Machine-learning estimates, not calculations

monoclinic HfO2, interstitial Fe next to interstitial Fe
functional: surrogate HSE06
remark: shallow levels aren't counted
+2/+1 level relative to the VBM: 3.33 eV